Neural-network predictions for materials that may not exist (not calculations).

Calculations on NbBiTa2 (P4/mmm) with ML-r2SCAN meta-GGA yield an elastic constant (C66) of 75.5 GPa.
With ML-r2SCAN meta-GGA, we obtain for ZrUAl (Amm2) an elastic constant (C66) of 64.1 GPa.
With ML-r2SCAN meta-GGA, we obtain for Ba2GaSi3Bi2 (Pm) an elastic constant (C66) of 24.5 GPa.
Calculations on CaMnCrO4 (I-4m2) with ML-r²SCAN+U yield an elastic constant (C66) of 62.9 GPa.
Calculations on PdPtSb2 (Cmcm) with ML-r2SCAN meta-GGA yield an elastic constant (C66) of 31.9 GPa.
Calculations on Ta5VRh2 (P-4m2) with ML-r2SCAN meta-GGA yield an elastic constant (C66) of 86.7 GPa.
Calculations on CaLa4MgAg4 (P4/mbm) with ML-r2SCAN meta-GGA yield an elastic constant (C66) of 14.6 GPa.
Calculations on Pd2Al (I4/mcm) with ML-r2SCAN meta-GGA yield an elastic constant (C66) of 67.2 GPa.